Estimates, from a fitted model

# ML-estimated band gap energy [eV]; ML-estimated Debye characteristic temperature [K]
TaKSe2O7 (Cmcm): 4.51 280
GaCuSe1.36S0.64: 1.91 286
HgSn2Cu4CoS8: 1.03 256
Zn0.7Ca0.3O: 3.79 386
Zn3Se2S: 2.87 291
zirconium nitride fluoride: 3.14 513
BaKBr3 (Pnma): 6.22 151
Pb0.7Ag0.3Se: 0.33 149